Output of a DFT surrogate for known or invented materials:

ML-r2SCAN+rVV10 with HSE06 band edges run on Ni (111) on top of LiCl (110) finished: electron Schottky barrier = 3.7 eV
ML-r2SCAN+rVV10 with HSE06 band edges run on Ni (001) on top of Li2CO3 (001) finished: electron Schottky barrier = 3.7 eV
ML-r2SCAN+rVV10 with HSE06 band edges run on Co (0001) on top of GaN (11−20) finished: electron Schottky barrier = 1.2 eV
ML-r2SCAN+rVV10 with HSE06 band edges run on In (101) on top of Bi2O3 (−101) finished: electron Schottky barrier = 1.2 eV
ML-r2SCAN+rVV10 with HSE06 band edges run on Sb (0001) on top of MgO (001) finished: electron Schottky barrier = 4.5 eV
ML-r2SCAN+rVV10 with HSE06 band edges run on Ag(111) on Sn-ended CaSnO3(010) (orthorhombic perovskite structure) finished: electron Schottky barrier = 1.5 eV
ML-r2SCAN+rVV10 with HSE06 band edges run on Ru (0001) on top of SnO2 (100) finished: electron Schottky barrier = 0.1 eV
ML-r2SCAN+rVV10 with HSE06 band edges run on Hf(0001) on LaAlO3(10−10) (rhombohedral perovskite structure) finished: electron Schottky barrier = 1.2 eV